Approximate values: calculated results with some random noise added.

Checked the approximate r2SCAN migration barrier (within the (0 0 1) plane) for diffusion of zinc-site lithium via zinc vacancies in wurtzite ZnO (#186, triply negative) (remark: The guest and the vacancy have formal charges of one sign, so they may repel, and be kept together only by the definition) and got about 0.9 eV.
What does approximate HSE06 give for the binding energy (positive if they attract) (Mg_Hf(-2) + Si_Hf(0) → Mg_Hf–Si_Hf(-2)) of Mg on Hf's site next to Si on Hf's site in HfZrO4 (Pc, an ordered alloy)? about 0.7 eV.
The unrelaxed work of separation for largely disordered Zr3Ni on amorphous HfO2 with 7 O/nm² between them (remark: a learned potential made the glass), according to approximate r2SCAN, is about 3.39 J/m².
We report the approximate HSE06 shift of the band offsets (GaP less Si) for magnesium occupying the silicon site at the interface of GaP grown on (001)-oriented silicon (1.69·10¹⁴ at./cm²) as about 0.52 eV.
The approximate r2SCAN prediction for the migration barrier (in all three dimensions) of diffusion of interstitial manganese in zinc-blende ZnTe (#216, doubly positive, unpaired electrons: 5) is 0.7 eV.
Question: For CuPd(110) on MoO3(100) (molybdite structure), what is the electron barrier in approximate r2SCAN+rVV10 with HSE06 band edges? Answer: 0.3 eV.
For a phosphorus–lanthanum defect pair (P_Si–La_Hf) in zircon-type HfSiO4, the binding energy (positive if they attract) (La_Hf(-1) + P_Si(+1) → La_Hf–P_Si(0)) expected from approximate r2SCAN is 0.4 eV.
For a MoSSe/WTe2 van der Waals heterostructure (remark: this method failed a lab check: barrier for holes), the approximate r2SCAN+rVV10 with HSE06 band edges hole barrier from the lower sheet into the upper is 0.86 eV.
In this work, the segregation energy (from the interior of Si0.5Ge0.5) for an interstitial Na atom at the Si0.5Ge0.5-on-Si(110) interface (1.19·10¹⁴ at./cm²) (remark: the alloy is an ordered stand-in) at the approximate r2SCAN level is -0.01 eV.
The lowest energy found relative to the nearest pair (charge 0, 4.77 Å apart) that approximate r2SCAN assigns to F on O's site next to Ga on Hf's site in HfZrO4 (Pc, an ordered alloy) is about 0.28 eV.
Modelling a lithium–boron defect pair (Li_Be–B_Be) in alpha-BeO with approximate r2SCAN, one finds that the transition level above valence band (0/-2) is about 7.29 eV.
Approximate r2SCAN+rVV10 with HSE06 band edges | a CaI2/PtSe2 van der Waals heterostructure (remark: this method failed a lab check: barrier for holes) | hole barrier from the lower sheet into the upper | about 1.42 eV
Based on approximate HSE06, the metastable transition level below conduction band (+1/0) for a vacancy–fluorine defect pair (Vac_O–F_O) in hafnon (HfSiO4) is estimated at about 2.04 eV.
The table lists the approximate HSE06 binding energy (positive if they attract) (Ge_Si(0) + C_i(0) → Ge_Si–C_i(0)) for a carbon–germanium defect pair (C_i–Ge_Si) in diamond cubic Si as 0.16 eV.
